| Compound | Space group | Method | ε(0) |
|---|---|---|---|
| SrLi$_{2}$F$_{4}$ | I-4 | ML-r2SCAN+rVV10 and HSE06 | 7.0 |
| AlGaLa$_{2}$O$_{6}$ | R-3 | ML-r2SCAN | 28.2 |
| Mn$_{4}$Be$_{3}$Si$_{3}$Te$_{12}$Se | P-43n | ML-r2SCAN+U and HSE06 | 8.7 |
| LuY$_{2}$Ba$_{3}$H$_{3}$O$_{6}$ | P3 | ML-HSE06 | 20.3 |
| Ga2Sn2S5 | Pna21 | ML-r2SCAN and HSE06 | 19.6 |
| barium copper sulfide fluoride (BaCuSF) | P4/nmm | ML-r2SCAN | 13.3 |
| BaMg7Be4N8 | I4/mmm | ML-r2SCAN | 15.9 |
| GaCoGeSiN$_{4}$ | Pc | ML-r2SCAN+rVV10 | 11.1 |
| Bi$_{3}$LaSr$_{2}$O$_{8}$ | R3 | ML-r2SCAN | 25.2 |
| dicobalt silicate (Co$_{2}$SiO$_{4}$) | R-3m | ML-r2SCAN+U and PBEsol+U | 9.8 |
| Bi$_{2}$O$_{5}$Mo | Aem2 | ML-PBE0 | 46.3 |
| La6Ti6Pb2Se6O17 | F-43m | ML-r2SCAN | 61.8 |
| CdHgSi2P4 | I-4 | ML-r2SCANh | 13.2 |
| Al$_{2}$Se$_{2}$S | P-3m1 | ML-r2SCAN and HSE06 | 10.4 |
| PbSn$_{3}$Ag$_{6}$Fe$_{3}$S$_{14}$ | I-42m | ML-r2SCAN and PBEsol+U | 14.7 |
| Bi$_{4}$Zn$_{9}$V$_{2}$O$_{24}$ | C2 | ML-r2SCAN | 14.7 |
| RaGe$_{2}$O$_{5}$ | Cmce | ML-HSE06 | 13.4 |
| AgKSeO$_{4}$ | P31c | ML-HSE06 | 7.0 |
| Cu$_{2}$Ba$_{2}$Te$_{2}$O | C2/m | ML-r2SCAN and r2SCAN+rVV10 | 15.3 |
| GaAlSrC$_{2}$ | P6$_{3}$mc | ML-r2SCAN | 18.2 |
| Ag$_{3}$MnP$_{2}$O$_{8}$ | P-1 | ML-r2SCAN+U and HSE06 | 11.6 |
| Zr$_{2}$CO$_{6}$ | P2$_{1}$ | ML-r2SCAN | 15.8 |
| Y5W6O26 | P-1 | ML-r2SCAN+U and HSE06 | 12.5 |
| Mn$_{2}$Na$_{2}$CsF$_{7}$ | I4/mmm | ML-r2SCAN+U and HSE06 | 11.0 |
| CoScBa$_{5}$O$_{8}$ | I4$_{1}$md | ML-r2SCAN0 | 22.3 |
| Li$_{4}$Si$_{3}$O$_{2}$F$_{14}$ | R-3c | ML-r2SCAN | 5.66 |
| CrGaFe$_{2}$O$_{6}$ | R3 | ML-r2SCAN+U and HSE06 | 16.0 |
| indium orthophosphate (InPO$_{4}$) | Cmcm | ML-r2SCAN and r2SCAN+rVV10 | 8.3 |
| AgBa$_{2}$O$_{2}$F | R-3m | ML-r2SCAN | 10.0 |
| CaLa2O4 | P2/m | ML-HSE06 | 24.9 |
| MnInBr3 | Pnma | ML-r2SCAN+U+rVV10 and PBEsol+U | 22.1 |
| Sr2GeSiN4 | Cc | ML-r2SCAN | 14.2 |